# Output of a DFT surrogate for real and hypothetical materials (not calculations)

We ran ML-r2SCAN meta-GGA on BeSiAs2 (P-42c) and found that its incompressibility is 84 GPa.

When Hf3Ge2 on an InGaAs2(110) substrate is calculated with ML-r2SCAN with HSE06 band edges (remark: this method failed a lab check), the n-SBH is -0.1 eV.

We ran ML-r2SCAN+U on trigonal SrCoNiF6 (P-31c, trigonal) and found that its electron effective mass is 33 mₑ.

We ran ML-r2SCAN meta-GGA on F-doped Al at 650 K and found that its intergranular segregation free energy is -0.7 eV.

We ran an ML model of a dielectric-dependent hybrid with spin–orbit coupling on Na0.5Ag0.5NbO3/La0.5Bi0.5GaO3 on LSAT(001) (remark: this method failed a lab check) and found that its conduction band offset of La0.5Bi0.5GaO3 with respect to Na0.5Ag0.5NbO3 is 1.6 eV.

We ran ML-r2SCAN+rVV10 with HSE06 band edges on monolayer GeS on Cu(111) (remark: this method failed a lab check) and found that its n-SBH is 1.0 eV.

When YIr on a 4H-SiC(000-1) substrate is calculated with ML-r2SCAN with HSE06 band edges (remark: this method failed a lab check), the n-SBH is 1.8 eV.

We ran ML-r2SCAN meta-GGA on a-SiO2-SrO-TiO2-Y2O3 (13.5 mol% SrO, 12.5 mol% TiO2 and 4.2 mol% Y2O3, balance SiO2) (remark: a learned potential made the glass) and found that its dielectric constant κ (static) is 7.3.

We ran ML-r2SCAN meta-GGA on La2TiGe6Au9 (P4/mbm) and found that its shear modulus of elasticity is 26 GPa.

When Fm-3m Au(111) on R-3 CaPtF6(12-32) is calculated with ML-r2SCAN+rVV10 with HSE06 band edges (remark: this method failed a lab check), the n-SBH is 1.1 eV.

When a dilute Y solute in Ru (P63/mmc) is calculated with ML-r2SCAN meta-GGA, the solution energy relative to the elemental solute is 1.6 eV.

When monoclinic Sb4(P2S6)3 (P2_1/c, monoclinic) is calculated with ML-r2SCAN+rVV10, the shear modulus of elasticity is 12 GPa.

When the (10-11) facet of hexagonal SrP (P-62m, hexagonal) is calculated with ML-r2SCAN+rVV10, the γ_surf is 0.9 J/m2.

When rhombohedral Bi2TeS2 (R-3m, rhombohedral) is calculated with ML-r2SCAN meta-GGA, the incompressibility is 25 GPa.

When AlPSb (81.25% Sb)/InGaAs (81.25% In) on a (001) InP substrate is calculated with ML-HSE06 with spin–orbit coupling (remark: this method failed a lab check), the conduction band offset of In0.8125Ga0.1875As with respect to AlP0.1875Sb0.8125 is -1.0 eV.

When IrO2 on a ZnS(001) substrate is calculated with ML-r2SCAN meta-GGA, the interface energy E_int is 0.1 J/m2.

We ran an ML model of an optimally tuned hybrid with spin-orbit coupling on rhombohedral Ra3Sc4O9 (R-3, rhombohedral) and found that its predicted bandgap energy is 5.6 eV.

When the (11-20) facet of hexagonal Y9Ga5S21 (P6_3, hexagonal) is calculated with ML-r2SCAN meta-GGA, the γ_surf is 0.7 J/m2.

When the (100) facet of monoclinic Pr3IrO7 (P2_1/m, monoclinic) (from the bulk band edges) is calculated with ML-HSE06 hybrid DFT (remark: 4f levels left out), the ionization energy is 4.0 eV.

We ran ML-r2SCAN+U and HSE06 on AgMnF6 (I4/mmm) and found that its ε_∞ is 2.9.

We ran ML-r2SCAN meta-GGA on SrTa2O3(VO4)2 (R-3c) and found that its average lattice thermal conductivity κ_L at 300 K without isotope scattering (Boltzmann transport equation, r2SCAN) is 1.6 W/mK.

We ran ML-r2SCAN meta-GGA on C in Rh at 800 K and found that its intergranular segregation free energy is -0.7 eV.

When crystalline WCr/HfO2, with 7 interfacial O atoms per nm² is calculated with ML-r2SCAN meta-GGA (remark: a learned potential made the glass; this method failed a lab check), the metal gate effective work function is 4.4 eV.

We ran ML-r2SCAN+rVV10 on Pb(001) on Mo-ended MoB2(0001) (rhombohedral MoB2 structure) (remark: this method failed a lab check) and found that its interface separation energy is 2.5 J/m2.